Estimated by a model fitted to DFT

* orthorhombic HfO2 (#29), defect pair of Ba on the Hf site and Na on the Hf site (BaHf–NaHf): ML-HSE E_bind ((Ba_Hf-Na_Hf)^{-} formed from Ba_Hf^{0} + Na_Hf^{-}, positive means attraction) 1.61 eV